Task: estimate the ML-DFT-r2SCAN result for an Yb₄AlN₃(10-12) slab (P6₃/mmc).
Answer: work function Φ 2.8 eV

Q: What does ML-r2SCAN+rVV10 give for the (131) surface of ThAu2 (Cmmm)?
A: The work function Φ is 3.6 eV.

Q: What does ML-DFT-r2SCAN give for an YCoNi(010) slab (Imma)?
A: The work function Φ is 3.5 eV.

Task: estimate the ML-DFT-r2SCAN result for an AgSmGe(21-30) slab (P-62m).
Answer: work function Φ 3.5 eV

Task: estimate the ML-DFT-r2SCAN result for a ZrPt₂(110) slab (I4/mmm).
Answer: work function Φ 4.2 eV

Task: estimate the ML-DFT-r2SCAN result for a ZrMnAl₅(111) slab (P4/mmm).
Answer: work function Φ 4.3 eV

Q: What does ML-r2SCAN+rVV10 give for the (041) surface of Sc5Os2In4 (Pbam)?
A: The work function Φ is 3.9 eV.

Task: estimate the ML-DFT-r2SCAN result for a HfFe₆Ge₄(01-12) slab (R-3m).
Answer: work function Φ 4.6 eV

Task: estimate the ML-DFT-r2SCAN result for a La₂SbN(111) slab (P4/nmm).
Answer: work function Φ 3.1 eV

Q: What does ML-DFT-r2SCAN give for the (100) surface of ZrPdGe (Pnma)?
A: The work function Φ is 2.9 eV.

Task: estimate the ML-DFT-r2SCAN result for a CaFe₂In₃(130) slab (Cmcm).
Answer: work function Φ 3.8 eV

Q: What does ML-DFT-r2SCAN give for a Sr₃Y₂Si₃(301) slab (P4/mbm)?
A: The work function Φ is 2.7 eV.